Surrogate-model predictions

{"formula": "β-Si3N4", "case": "B substituting for Si with one Ta atom in place of a host Si atom as its nearest neighbour", "xc": "ML-estimated HSE06", "energy gain upon B_Si(-1) + Ta_Si(+1) → B_Si–Ta_Si(0) [eV]": 0.9}
{"formula": "4H-SiC", "sg": "P63mc", "case": "In_C-Mn_i complex", "xc": "ML-HSE06", "energy lowering upon pairing, In_C(-1) + Mn_i(0) → In_C–Mn_i(-1) [eV]": 0.44}